Compound; Space group; Method; Elastic modulus [GPa]
V3Pd13; Amm2; ML-r²SCAN; 175
BaZr3N4; R-3m; ML-r²SCAN; 304
Mg3AuAl3Si2; P-62m; ML-r²SCAN; 126
SrY11Al; C2/m; ML-r²SCAN; 54
BaMgAg4Ge2Te4S4; P21; ML-r²SCAN+rVV10; 38.7
SrTaSbO6; P-31c; ML-r²SCAN; 121
C20H8Cl12N2S8Ru2; P-1; ML-r²SCAN+rVV10; 14.6
Y3Hf8TlN4; R3m; ML-r²SCAN; 203
RbIn4Zn2; P4/mmm; ML-r²SCAN; 35.9
CoNiPt4; P4/mmm; ML-r²SCAN; 261
Sc3TaN4; Cmmm; ML-r²SCAN; 453
Y15Cr2Co3NiSn6; Amm2; ML-r²SCAN; 95
N10H16MnO9S; P21; ML-r²SCAN+rVV10; 27.2
Y6RuSb2; P-62m; ML-r²SCAN+rVV10; 90
K2La2Si3Sb2As2S10; P21; ML-r²SCAN+rVV10; 40.4
spinel HgAl2S4; -; ML-r²SCAN; 93